Surrogate-model predictions

{"formula": "WO₃(001) with a CuMnAs(001) overlayer", "xc": "ML-estimated r2SCAN+rVV10", "remark": "this method failed a lab check: work of separation", "separation work [J m⁻²]": 1.23}